Output of a DFT surrogate for possibly hypothetical materials.

With ML-r²SCAN, we obtain for Zn₃K₂Ge₂Se₈ [Aea2] an electronic permittivity by r2SCAN of 5.39. With ML-HSE, we obtain for CrLiF₄ [P3₁21] an electronic permittivity of 2.23. Calculations on BeZn₂MgTe₄ [I-42m] with ML-r²SCAN yield an electronic permittivity of 6.80. With ML-r²SCAN, we obtain for V₃Zn₂O₈ [C2/m] an electronic permittivity by r2SCAN of 6.12. With ML-r²SCAN, we obtain for La6Sc2S9O3 [R-3] an electronic permittivity by r2SCAN of 6.13. Calculations on AgAuF₆ [P-1] with ML-r2SCAN+U+rVV10 and HSE06 yield an electronic permittivity of 4.14. Calculations on AlCdMgHgLiTe₅ [C2] with ML-r²SCAN yield an electronic permittivity by r2SCAN of 6.77. With ML-r2SCAN+U and HSE06, we obtain for VGaSc₂O₆ [Ibca] an electronic permittivity of 4.11.